Approximate values from a learned model for materials that may not exist (not calculations).

Sr₂Bi₂O₂Se₃ (C2/m, #12), P on the O site, Δμ at the growth limit of lowest defect ΔHf
functional: ML-r2SCAN with HSE06 band edges
remark: further charges may be stable
formation energy (EF = Eg/2): 4.34 eV

Ge2SiS4 (P21/c), Al on Si's site, in the growth that favours it most
functional: ML-r2SCAN+rVV10 with HSE06 band edges
remark: further charges may be stable
formation energy (EF = Eg/2): 0.07 eV

FeB₂ (Pnma, #62), B self-interstitial, Δμ at the growth limit of lowest defect ΔHf
functional: ML-r2SCAN with HSE06 band edges
remark: further charges may be stable
formation energy (EF = Eg/2): 4.80 eV

CsKCu₂TeS (Pmmn, #59), Mg on the Cu site
functional: an ML model of the study of a defect (r2SCAN, against HSE06's band edges)
remark: further charges may be stable
defect formation energy for a midgap Fermi level, minimized over the allowed atomic chemical potentials: 2.09 eV

SiC (P6₃mc, #186), Ni on the Si site
functional: an ML model of the study of a defect (r2SCAN, against HSE06's band edges)
remark: further charges may be stable
defect formation energy for a midgap Fermi level, minimized over the allowed atomic chemical potentials: 4.24 eV

MgMnHfSe₄ (Imma, #74), Al on the Mg site
functional: an ML model of the study of a defect (r2SCAN, against HSE06's band edges, with one trapped carrier's self-interaction removed)
remark: further charges may be stable
defect formation energy for a midgap Fermi level, minimized over the allowed atomic chemical potentials: -0.38 eV

ordered Sn₀.₅Ge₀.₅Te (Pm, #6), F on the Te site
functional: an ML model of the study of a defect (r2SCAN+rVV10, against HSE06's band edges)
remark: further charges may be stable
defect formation energy for a midgap Fermi level, minimized over the allowed atomic chemical potentials: 1.42 eV